Surrogate-model predictions

CuAu-I ordered InGaAs2 [P-4m2], Cu on In's site next to Na on In's site, an ordered alloy by ML-estimated HSE (remark: shallow levels aren't counted) => double acceptor level (1−/2−) above E_v 0.29 eV
gallium(III) nitride (GaN), complex formed by a hafnium-for-gallium substitution and fluorine at an interstitial site (Hf_Ga–F_i) by ML-HSE (remark: shallow levels aren't counted) => donor level (1+/0) above E_v 0.23 eV
monoclinic hafnia, complex formed by a titanium-for-hafnium substitution and hydrogen at an interstitial site (Ti_Hf–H_i) by surrogate HSE => E_bind (isolated defects minus complex) for Ti_Hf′ + H_i′ ⇌ (Ti_Hf-H_i)′′ -0.1 eV
hafnon (hafnium orthosilicate), complex formed by an arsenic-for-oxygen substitution and an oxygen vacancy defect (As_O–Vac_O) by surrogate HSE => E_bind (isolated defects minus complex) for As_O^{••} + Vac_O^{••} ⇌ (As_O-Vac_O)^{••••} 0.09 eV